# Values estimated by a neural network for known or invented materials (not calculations)

GaVTi6 in Cm
functional: ML-r²SCAN
lead of parallel spins over the best other order: -53 meV per magnetic atom